All results below come from a machine-learned surrogate that estimates what the named method would give; none is a calculation or measurement. Some random noise has been added.

The ML-HSE06 result for the incremental binding energy (separate cluster and interstitial minus the combined complex, all neutral) of the defect in Ge (Fd-3m) made by adding interstitial Ru to a monovacancy with one In substituted in its first shell is about 2.7 eV.
Method: ML-HSE06; property: binding energy (drop in energy from two distant neutral defects to one neutral pair); structure: one Cu atom in place of a host Ge atom and an interstitial Ti atom on neighbouring sites in germanium; value: 2.67 eV.
For N on a host lattice site at the junction of HfB2 (AlB2 type) and Si(001) (remark: an idealized interface), ML-r2SCAN gives the segregation energy (minimum dopant energy over interface sites minus its energy within the semiconductor) as -3.78 eV.
Applied to a single B interstitial at the interface of Si(001) with an overlayer of amorphous HfSiO4 (remark: an idealized interface; a learned potential made the glass), ML-r2SCAN gives the dopant segregation energy (best interface site relative to the semiconductor interior, negative if the interface is preferred) as -0.73 eV.
For Se at a site normally held by Ge at the boundary between Ge(110) and a film of Sb (arsenic type) (remark: an idealized interface), the bulk-to-interface segregation energy at the ML-r2SCAN level of theory is -2.1 eV.
We consider the Sn-on-Si substitution at the junction of BaSi and Si(001) (remark: an idealized interface), for which the ML-r2SCAN minimum segregation energy (interface minus semiconductor interior, at the most favourable site) is -1.0 eV.
As for the Nb(110)-on-delafossite-type PtCoO2(01-12) interface carrying 0.50 ML of S (remark: not checked against measurements), the relaxed work of adhesion with ML-r2SCAN comes out at 0.4 J/m2.
For reference, the ML-HSE06 pair binding energy for the Cl-on-S substitution with one H atom in place of a host S atom as its nearest neighbour in zinc-blende ZnS (remark: all defects neutral) is about 1.76 eV.
Within the ML-r2SCAN approximation, the work of separation (relaxed, with the impurity staying on whichever surface gives the lower energy) for a film of Ag(001) on rutile-type MgF2(100) with F at 11.9 atoms per nm² at the interface (remark: not checked against measurements) takes the value 0.72 J/m².
The short answer is that the ML-HSE06 pair stabilization energy (energy saved by combining two neutral defects into a neutral complex) for C occupying one Ge site as a nearest neighbour of Sc at a site normally held by Ge in SiGe, ordered as zinc blende (the real alloy is random) is 0.2 eV.
Within the ML-r2SCAN approximation, the interface segregation energy (referenced to the dopant inside the semiconductor, negative if the best interface site attracts it) for an extra B atom between lattice sites at the interface that Si(111) forms with IrGe (remark: an idealized interface) takes the value -2.9 eV.
What does ML-r2SCAN give for the segregation energy per dopant atom of Cl at an interstitial site at the Ni2Si/Ge(001) interface (remark: an idealized interface)? -2.3 eV.
The ML-r2SCAN segregation energy for the W_i defect at the Si(001) face beneath a layer of LaZn (remark: an idealized interface) is -2.4 eV.
The short answer is that the ML-HSE06 defect-pair binding energy (all species neutral, positive for attraction) for one Pt atom in an interstitial position immediately neighbouring Ti on the Ga sublattice in zinc-blende GaSb is 1.4 eV.
